# A fitted model's guesses

Calculations on WPtRuTa3 (R-3m, no. 166) with ML-r2SCAN meta-GGA yield a log-log slope of magnetic moment versus volume of 5.06.

Calculations on La2Eu6Co3Ge16Ir12Pt (P-4m2) with ML-r2SCAN meta-GGA yield a log-log slope of magnetic moment versus volume of 0.14.